# A fitted model's guesses for known or invented materials (not calculations)

formula & space group & case & method & remark & result \\
\hline
F-43m SiGe(110) on I222 Ag2BaSnS4(010) & - & - & ML-r²SCAN+rVV10 with HSE06 band edges & - & barrier height for holes going from the film to the substrate 0.25 eV \\
β-Al$_{1.5}$In$_{0.25}$Ga$_{0.25}$O$_{3}$/β-Al$_{1.25}$In$_{0.25}$Ga$_{0.5}$O$_{3}$ heterojunction on β-Al$_{1.5}$Ga$_{0.5}$O$_{3}$(−201) & - & - & an ML model of a dielectric-dependent hybrid with spin–orbit coupling & this method failed a lab check & barrier height for holes going from the first layer to the second layer -0.06 eV \\
P-3m1 SnS2(0001) on I4/mcm CsN3(110) & - & - & ML-r²SCAN+rVV10 with HSE06 band edges & - & barrier height for holes going from the film to the substrate -1.31 eV \\
melt-quenched amorphous germanium-antimony-tellurium (25 at.% Ge, 14 at.% Sb and 61 at.% Te) & - & - & ML-r²SCAN & a learned potential made the glass & DC dielectric constant 36.6 \\
GaAg$_{2}$Mg & I-4m2 & - & ML-r²SCAN & - & electrical resistivity at 300 K 8.1 μΩ-cm \\
Ga$_{2}$PdZr & Pnma & - & ML-r²SCAN & - & Drude plasma frequency 1.62 eV \\
Ru in Ni at 650 K & - & - & ML-r²SCAN & - & grain boundary segregation free energy -0.23 eV \\
Ag$_{5}$Ti$_{4}$Y & P4/mmm & Ti and Y on each other's sites, charge: 0 & ML-r²SCAN & - & formation energy of a close antisite pair 0.50 eV \\
HfRh$_{3}$/GaAs(110) contact & - & - & ML-r²SCAN with HSE06 band edges & this method failed a lab check & Schottky barrier to the conduction band 0.58 eV \\
β-Al$_{1.5}$In$_{0.25}$Ga$_{0.25}$O$_{3}$/β-AlGaO$_{3}$ heterojunction on β-AlGaO$_{3}$(010) & - & - & an ML model of a dielectric-dependent hybrid with spin–orbit coupling & this method failed a lab check & barrier height for electrons going from the first layer to the second layer 0.19 eV \\
Rh$_{2}$NiCr & P4$_{2}$/mmc & point defect V$_{\mathrm{Cr}}^{0}$, Cr-rich & ML-r²SCAN & - & formation enthalpy 2.22 eV \\
melt-quenched amorphous gallium-tellurium-selenium (16 at.% Ga, 10 at.% Te and 74 at.% Se) & - & - & ML-r²SCAN+rVV10 & a learned potential made the glass & E 18.4 GPa \\
Pd$_{17}$Hf$_{2}$(10-14) surface & R-3m & - & ML-r²SCAN & - & surface energy per unit area 1.76 J/m2 \\
Y11Sb10 & I4/mmm & - & ML-r²SCAN+rVV10 & - & E$_{f}$ -1.36 eV per atom \\
SrTi3Au5 & P21/m & - & ML-r²SCAN & - & E$_{f}$ -0.55 eV per atom \\
GaAu$_{4}$MgPd$_{2}$ & R-3m & - & ML-r²SCAN & - & predicted electronic band gap 0.00 eV \\